# Approximate values from a learned model for real and hypothetical materials

When the IrNb2Ta3(201) surface (space group Cmmm, #65) is calculated with ML-r2SCAN, the surface energy is 2.84 J/m2.